ML-r2SCAN meta-GGA predicts that trigonal Ba14C13Tl2Zr7 (space group P-3m1, no. 164) has an interband ε2 averaged over 800–2500 nm of 14.6.
ML-r2SCAN+rVV10 gives rhombohedral AuIn6Mg (space group R-3, no. 148) an interband ε2 averaged over 800–2500 nm of 80.3.
ML-r2SCAN meta-GGA predicts that tetragonal Sb2SiZr5 (space group I4/mcm, no. 140) has an interband ε2 averaged over 800–2500 nm of 35.7.
ML-r2SCAN meta-GGA predicts that orthorhombic Ba2CuGa4Pd (space group Amm2, no. 38) has an interband ε2 averaged over 800–2500 nm of 32.6.
ML-r2SCAN meta-GGA gives tetragonal Al3Mg2PdSn2 (space group P4/mmm, no. 123) an interband ε2 averaged over 800–2500 nm of 44.7.
ML-r2SCAN meta-GGA gives tetragonal AlIn8La2 (space group P4/mmm, no. 123) an interband ε2 averaged over 800–2500 nm of 56.7.
ML-r2SCAN meta-GGA gives monoclinic Ni3Te2Ti2 (space group C2/m, no. 12) an interband ε2 averaged over 800–2500 nm of 22.9.
ML-r2SCAN meta-GGA predicts that RhGeO4 (space group I41md) has an interband ε2 averaged over 800–2500 nm of 8.2.
ML-r2SCAN meta-GGA predicts that tetragonal AuMnNi4 (space group P4/mmm, no. 123) has an interband ε2 averaged over 800–2500 nm of 36.9.
ML-r2SCAN meta-GGA predicts that hexagonal AuMgSc (space group P-62m, no. 189) has an interband ε2 averaged over 800–2500 nm of 38.7.
ML-r2SCAN meta-GGA predicts that Lu5PdSe4 (space group I4/mmm) has an interband ε2 averaged over 800–2500 nm of 21.2.
ML-r2SCAN meta-GGA gives Ba3Ca4Mg (space group Pmna) an interband ε2 averaged over 800–2500 nm of 31.5.
ML-r2SCAN meta-GGA gives trigonal PdS6Zr3 (space group P-31c, no. 163) an interband ε2 averaged over 800–2500 nm of 14.0.
ML-r2SCAN meta-GGA gives orthorhombic AgAlCuZr (space group Pmmm, no. 47) an interband ε2 averaged over 800–2500 nm of 26.4.
ML-r2SCAN meta-GGA predicts that orthorhombic Ga2La3Y9 (space group Immm, no. 71) has an interband ε2 averaged over 800–2500 nm of 41.7.
ML-r2SCAN meta-GGA gives orthorhombic KLaPt10 (space group Pmmm, no. 47) an interband ε2 averaged over 800–2500 nm of 45.1.